formula, method, interface dipole [eV]
orthorhombic PtSi(101) on a cubic GaAs(100) substrate, ML-r²SCAN+rVV10, 0.12
monoclinic PrCuS2(001) on a hexagonal ZnO(11-20) substrate, ML-r²SCAN+rVV10, 0.14
"tetragonal Hf2Si(101) on an orthorhombic PbZrO3(001) substrate, coincidence cell 2", ML-r²SCAN+rVV10, 0.84
"P63mc MoN(11-20) on I41/amd CaCrO4(110), fit 2", ML-r²SCAN+rVV10, -1.26
orthorhombic Na2PtO2(001) on a cubic ZnTe(110) substrate, ML-r²SCAN+rVV10, -0.79
"cubic BaSnO3(100) on a trigonal Pr2O2S(0001) substrate, coincidence cell 3", ML-r²SCAN+rVV10, 0.12
"orthorhombic AlInN2(110) [wurtzite (10-10)] on a rhombohedral ZnPdF6(0001) substrate, coincidence cell 2", ML-r²SCAN+rVV10, -3.05
P-4m2 HgCdTe2(001) [zincblende (100)] on Pnma SrIn2O4(100), ML-r²SCAN+rVV10, 0.30
cubic LiBr(110) on a monoclinic ZrS3(001) substrate, ML-r²SCAN+rVV10, 0.28
cubic NiSi2(111) on an orthorhombic AlInN2(100) [wurtzite (11-20)] substrate, ML-r²SCAN+rVV10, 0.84
trigonal HfS2(0001) on a rhombohedral Y6WO12(11-20) substrate, ML-r²SCAN+rVV10, 0.89
cubic LiH(100) on a tetragonal Ca4As2O(001) substrate, ML-r²SCAN+rVV10, -0.15
cubic Ir(100) on a tetragonal CuBSe2(110) substrate, ML-r²SCAN+rVV10, 1.10
rhombohedral Ca2AsI(10-11) on a triclinic HfZrO4(101) [baddeleyite (-101)] substrate, ML-r²SCAN+rVV10, -0.04
Pm-3m CsAu(110) on Fm-3m SrCl2(111), ML-r²SCAN+rVV10, -1.06
orthorhombic CdP2(100) on a tetragonal Pb2ZrTiO6(100) [perovskite (110)] substrate, ML-r²SCAN+rVV10, 0.16
P-3m1 SrMg2As2(10-11) on Cmcm La3TaO7(110), ML-r²SCAN+rVV10, 1.26
rhombohedral NaInSe2(10-14) on a tetragonal Ba2ZrS4(001) substrate, ML-r²SCAN+rVV10, 0.73
cubic KBr(100) on a tetragonal KAgO(110) substrate, ML-r²SCAN+rVV10, 0.62
hexagonal WN(10-12) on a cubic K3AuO(110) substrate, ML-r²SCAN+rVV10, 3.20
TiO2(112) [I4_1/amd] on a tetragonal Ca3BN3(110) substrate, ML-r²SCAN+rVV10, 2.58
tetragonal ZnGa2Te4(100) on a rhombohedral Bi2Te2S(0001) substrate, ML-r²SCAN+rVV10, -0.05
cubic TmMg(110) on a rhombohedral RbTbS2(10-14) substrate, ML-r²SCAN+rVV10, 1.68
I-42d ZnSiAs2(110) on P42/mnm MgTa2O6(100), ML-r²SCAN+rVV10, -0.01
Cmcm YGe3(010) on P21/m HfS3(001), ML-r²SCAN+rVV10, -1.99
P63/mmc Mg(10-11) on P2/c ScTaO4(010), ML-r²SCAN+rVV10, 0.70
monoclinic ZrMo2O8(001) on a cubic MgSc2S4(100) substrate, ML-r²SCAN+rVV10, -0.77
cubic YAg(100) on a rhombohedral MnTiO3(01-12) substrate, ML-r²SCAN+rVV10, -0.09
P4/nmm NdSF(001) on Pnma BeAl2O4(101), ML-r²SCAN+rVV10, 0.63
tetragonal BaS3(001) on an orthorhombic Ba5Sb4(201) substrate, ML-r²SCAN+rVV10, 1.47
rhombohedral Sr3P2O8(0001) on a hexagonal LaSeF(0001) substrate, ML-r²SCAN+rVV10, -1.87
cubic Cu(111) on an orthorhombic KNbO3(010) substrate, ML-r²SCAN+rVV10, 0.84